Estimates for ideal, clean interfaces

Zr<sub>5</sub>Al<sub>3</sub>C(0001) [P6<sub>3</sub>/mcm]/LaOF(101) [P4/nmm] stack
functional: ML-estimated r2SCAN+rVV10
remark: this method failed a lab check: work of separation
work of separation: 1.45 J/m²

LaS(100) [Fm-3m]/Ag<sub>2</sub>SiS<sub>3</sub>(001) [P2<sub>1</sub>/c] stack
functional: ML-estimated r2SCAN+rVV10
remark: this method failed a lab check: work of separation
work of separation: 0.82 J/m²

P6/mmm LaZn5(0001) on P-62m Pd2Si(11-21)
functional: ML-estimated r2SCAN+rVV10
work of separation: 2.82 J/m²

I4/mcm CoSn2(110) on Fm-3m ZrN(100)
functional: ML-estimated r2SCAN+rVV10
work of separation: 1.41 J/m²

NbP(001) [I4<sub>1</sub>md]/SrMg<sub>2</sub>Sb<sub>2</sub>(0001) [P-3m1] stack
functional: ML-estimated r2SCAN+rVV10
remark: this method failed a lab check: work of separation
work of separation: 1.92 J/m²

Fm-3m Cu(100) on P-3m1 ThCu2P2(0001)
functional: ML-estimated r2SCAN+rVV10
remark: this method failed a lab check: work of separation
work of separation: 2.04 J/m²

SrTl(110) [Pm-3m]/BeSe(110) [F-43m] stack
functional: ML-estimated r2SCAN+rVV10
remark: this method failed a lab check: work of separation
work of separation: 0.69 J/m²

TiIr<sub>3</sub>(100) [Pm-3m]/Ga<sub>2</sub>AsP(100) [P-4m2] [zincblende (110)] stack
functional: ML-estimated r2SCAN+rVV10
remark: this method failed a lab check: work of separation
work of separation: 3.31 J/m²

Ti<sub>3</sub>InN(111) [Pm-3m]/BiTaO<sub>4</sub>(010) [Pnna] stack
functional: ML-estimated r2SCAN+rVV10
remark: this method failed a lab check: work of separation
work of separation: 2.1 J/m²

Mg(0001) [P6<sub>3</sub>/mmc]/MoP(10-11) [P-6m2] stack
functional: ML-estimated r2SCAN+rVV10
work of separation: 2.55 J/m²

MgTiO<sub>3</sub>(0001) (ilmenite structure) with an Ag(001) overlayer
functional: ML-estimated r2SCAN+rVV10
remark: this method failed a lab check: a work of adhesion's change between two substrates
work of separation: 0.73 J/m²

SiC(110) [F-43m]/BN(100) [F-43m] stack
functional: ML-estimated r2SCAN+rVV10
work of separation: 2.46 J/m²

B-terminated Ta<sub>2</sub>B(001) (CuAl2 structure) with a Pb(111) overlayer
functional: ML-estimated r2SCAN+rVV10
remark: this method has passed no lab check, and failed one on pairs that react
work of separation: 1.76 J/m²

NdSb(100) [Fm-3m]/Cr<sub>5</sub>B<sub>3</sub>(112) [I4/mcm] stack
functional: ML-estimated r2SCAN+rVV10
work of separation: 2.57 J/m²

Pm-3m CsPbBr3(110) on P21/c SrBiO3(010)
functional: ML-estimated r2SCAN+rVV10
work of separation: 0.8 J/m²

Cr<sub>3</sub>C<sub>2</sub>(100) [Pnma]/MnSb(10-10) [P6<sub>3</sub>/mmc] stack
functional: ML-estimated r2SCAN+rVV10
work of separation: 2.93 J/m²

PtIn<sub>2</sub>(110) [Fm-3m]/YAlO<sub>3</sub>(100) [Pnma] stack
functional: ML-estimated r2SCAN+rVV10
remark: this method failed a lab check: work of separation
work of separation: 0.94 J/m²

Ag<sub>2</sub>SiS<sub>3</sub>(001) [P2<sub>1</sub>/c]/Ca<sub>2</sub>Si(100) [Pnma] stack
functional: ML-estimated r2SCAN+rVV10
work of separation: 1.66 J/m²

CoB(001) [Pnma]/FeAs<sub>2</sub>(010) [Pnnm] stack
functional: ML-estimated r2SCAN+rVV10
remark: this method failed a lab check: work of separation
work of separation: 2.71 J/m²

NbPd<sub>3</sub>(101) [I4/mmm]/Bi<sub>2</sub>Te<sub>2</sub>Se(0001) [R-3m] stack
functional: ML-estimated r2SCAN+rVV10
remark: this method failed a lab check: work of separation
work of separation: 1.9 J/m²

SnWO<sub>4</sub>(010) [Pnna]/ZnSnF<sub>6</sub>(01-12) [R-3] stack
functional: ML-estimated r2SCAN+rVV10
work of separation: 0.36 J/m²

P-3m1 SrZn2P2(0001) on Pbam Pb3O4(100)
functional: ML-estimated r2SCAN+rVV10
work of separation: 0.76 J/m²

Cr(100) [Im-3m]/LaAsTe(101) [Pnma] stack
functional: ML-estimated r2SCAN+rVV10
remark: this method failed a lab check: work of separation
work of separation: 1.52 J/m²

AcCl<sub>3</sub>(10-10) [P6<sub>3</sub>/m]/PtO<sub>2</sub>(100) [Pnnm] stack
functional: ML-estimated r2SCAN+rVV10
work of separation: 1.16 J/m²